1L SnS₂ on a Ru(101̄1) electrode was studied in ML-r²SCAN+rVV10 with HSE06 band edges (remark: this method failed a lab check), where its Ec − EF at the interface equals 0.8 eV.
Within ML-r²SCAN+rVV10 with HSE06 band edges, 1L SnSe₂ on a Bi(011̄2) electrode (remark: this method failed a lab check) is found to have an Ec − EF at the interface of 0.1 eV.
1L ZrS₂ on a NbC(100) electrode was studied in ML-r²SCAN+rVV10 with HSE06 band edges (remark: this method failed a lab check), where its Ec − EF at the interface equals 0.3 eV.
Within ML-r²SCAN+rVV10 with HSE06 band edges, 1L MoSi₂N₄ on a TaC(100) electrode (remark: this method failed a lab check) is found to have an Ec − EF at the interface of 0.0 eV.
Within ML-r²SCAN+rVV10 with HSE06 band edges, 1L PtSe₂ on a Pt₃Sn(111) electrode (remark: this method failed a lab check) is found to have an Ec − EF at the interface of 0.9 eV.
Within ML-r²SCAN+rVV10 with HSE06 band edges, monolayer α-In2Se3 (tetrahedral In down) on NbC(100) (remark: this method failed a lab check) is found to have an Ec − EF at the interface of 0.0 eV.
monolayer Bi2Te3 on TiSe2 was studied in ML-r²SCAN+rVV10 with HSE06 band edges (remark: this method failed a lab check), where its Ec − EF at the interface equals 0.3 eV.
Within ML-r²SCAN+rVV10 with HSE06 band edges, monolayer BiOI on Ga(010) (remark: this method failed a lab check) is found to have an Ec − EF at the interface of -0.4 eV.
1L phosphorene on a CoSi₂(110) electrode was studied in ML-r²SCAN+rVV10 with HSE06 band edges (remark: this method failed a lab check), where its Ec − EF at the interface equals 0.6 eV.
1L SnSe₂ on a RhTe₂ electrode was studied in ML-r²SCAN+rVV10 with HSE06 band edges (remark: this method failed a lab check), where its Ec − EF at the interface equals 0.2 eV.
1L BiOCl on a ZrSiSe electrode was studied in ML-r²SCAN+rVV10 with HSE06 band edges (remark: this method failed a lab check), where its Ec − EF at the interface equals 0.2 eV.
Within ML-r²SCAN+rVV10 with HSE06 band edges, 1L PbI₂ on a Mg(0001) electrode (remark: this method failed a lab check) is found to have an Ec − EF at the interface of -0.3 eV.
1L BiOBr on a NiTe₂ electrode was studied in ML-r²SCAN+rVV10 with HSE06 band edges (remark: this method failed a lab check), where its Ec − EF at the interface equals -0.2 eV.
1L BiOBr on an Al(100) electrode was studied in ML-r²SCAN+rVV10 with HSE06 band edges (remark: this method failed a lab check), where its Ec − EF at the interface equals -0.3 eV.
Within ML-r²SCAN+rVV10 with HSE06 band edges, 1L PtS₂ on a Ru(101̄1) electrode (remark: this method failed a lab check) is found to have an Ec − EF at the interface of 1.4 eV.
monolayer ZrS3 on Cu(100) was studied in ML-r²SCAN+rVV10 with HSE06 band edges (remark: this method failed a lab check), where its Ec − EF at the interface equals 0.2 eV.
1L phosphorene on a Zn(0001) electrode was studied in ML-r²SCAN+rVV10 with HSE06 band edges (remark: this method failed a lab check), where its Ec − EF at the interface equals 0.3 eV.
Within ML-r²SCAN+rVV10 with HSE06 band edges, 1L MoS₂ on an IrO₂(110) electrode (remark: this method failed a lab check) is found to have an Ec − EF at the interface of 1.2 eV.
Within ML-r²SCAN+rVV10 with HSE06 band edges, 1L MoSi₂N₄ on an IrTe₂ electrode (remark: this method failed a lab check) is found to have an Ec − EF at the interface of 1.4 eV.
1L TiS₃ on a Cu(110) electrode was studied in ML-r²SCAN+rVV10 with HSE06 band edges (remark: this method failed a lab check), where its Ec − EF at the interface equals 0.2 eV.
1L h-BN on a ZrTe₂ electrode was studied in ML-r²SCAN+rVV10 with HSE06 band edges (remark: this method failed a lab check), where its Ec − EF at the interface equals 3.9 eV.
1L InSe on a VS₂ electrode was studied in ML-r²SCAN+rVV10 with HSE06 band edges (remark: this method failed a lab check), where its Ec − EF at the interface equals 1.4 eV.
Within ML-r²SCAN+rVV10 with HSE06 band edges, monolayer GaSe on VS2 (remark: this method failed a lab check) is found to have an Ec − EF at the interface of 2.1 eV.
1L antimonene on a Mo(110) electrode was studied in ML-r²SCAN+rVV10 with HSE06 band edges (remark: this method failed a lab check), where its Ec − EF at the interface equals 0.8 eV.